# Surrogate-model predictions for materials that may not exist (not first-principles results)

At the ML-DFT (r2SCAN) level, the (210) surface of BaMg2Si2 (barium magnesium silicide) in P21/m, #11 shows an electron work function of 3.3 eV.

At the ML-DFT (LDA) level, Zr5Li3N (zirconium lithium nitride) in P63/mcm, #193 shows a rigidity modulus of 43 GPa.